Approximate values: calculated results with some random noise added.

For reference, the approximate DFT (r2SCAN) migration barrier in all three dimensions for diffusion of the Se_{P}-V_{P} complex in zincblende GaP (F-43m, No. 216, q = -2) is 2.88 eV.
Approximate hybrid DFT (HSE06) interface segregation energy E_seg with respect to bulk Si for selenium substituted for germanium or silicon at the interface of Si0.5Ge0.5 grown on Si(110) (1.19×10¹⁴ atoms/cm²) (remark: the alloy is an ordered stand-in): about -0.11 eV.
[approximate PBE0] The (6+/5+) level relative to the valence band maximum for the complex formed by calcium substituting for lanthanum and nitrogen substituting for oxygen in rhombohedral perovskite LaAlO3 (remark: Ca_La–N_O(+6) may not be converged; Ca_La–N_O(+5) may not be converged) is about 0.45 eV.
Approximate hybrid DFT (HSE06) (2+/+) level relative to the valence band maximum for zinc substituting for tin in rutile SnO2 (remark: the host may rearrange around Zn_Sn(+2)): about 0.1 eV.
The approximate r²SCAN (VASP, unrelaxed) functional places the change in electron Schottky barrier height for P in a void on the film side of the a-Pt0.50Si0.50/Si interface (sample 3, site 3, coordinated by 5 Pt and 3 Si) at 0.0 eV.
Using approximate hybrid DFT (HSE06), we find that the binding energy (neutral defects, positive = bound) for C on B's site next to Si on B's site in BN (F-43m) is 2.22 eV.
Checked the approximate DFT (r2SCAN) lowest total energy found for defects 3.61 Å apart minus that of the nearest pair in the +2 charge state for the complex formed by a carbon-on-silicon antisite defect and oxygen substituting for carbon in 3C-SiC and got about 1.19 eV.
With approximate DFT (r2SCAN), the activation energy for diffusion for diffusion of the Pt_{Al}-V_{Al} complex in fcc Al (Fm-3m, No. 225) is about 1.63 eV.
When W_{i} migration in rutile GeO2 (P42/mnm, No. 136, q = +6) (remark: r2SCAN's barrier changed by -0.87 eV from the smaller supercell to the larger, so it may not be converged in the cell's size; In r2SCAN a form with the displaced host atom further from the guest, or the host further rearranged, lies up to 0.9 eV below the lowest compact form) is treated with approximate DFT (r2SCAN), the upper bound on the 3D migration barrier is about 2.2 eV.
The short answer is that the approximate hybrid DFT (HSE06) (0 0 1) in-plane migration barrier for diffusion of the In_{Ga}-V_{Ga} complex in wurtzite GaN (P63mc, No. 186, q = -3) is about 2.37 eV.
We consider substitutional In on the Al or Ga site at the Al0.25Ga0.75As/GaAs(001) heterointerface (0.78×10¹⁴ atoms/cm²), for which the approximate DFT (r2SCAN) shift of the VBO and CBO (Al0.25Ga0.75As − GaAs) is 0.01 eV.
The (+/0) level's depth below the conduction band minimum obtained with approximate hybrid DFT (HSE06) for the complex formed by scandium substituting for hafnium and yttrium substituting for hafnium in o-HfO2 (Pca21, No. 29) (remark: the host may rearrange around Sc_Hf–Y_Hf(+1); a lower state of Sc_Hf–Y_Hf(+1) may be missing; the host may rearrange around Sc_Hf–Y_Hf(0)) is 5.35 eV.
Based on approximate hybrid DFT (HSE06), the (+/-) level relative to the valence band maximum for interstitial H in HfZrO4 (Pc, an ordered alloy) is estimated at 4.0 eV.
